monoclinic Cd₃TeS₂ (111) surface (Cc), from the bulk band edges by ML-HSE06 hybrid DFT → ionisation energy 6.14 eV
monoclinic U₂FeTeSe₅ (010) surface (C2/c), from the bulk band edges by ML-HSE06 hybrid DFT → ionisation energy 5.65 eV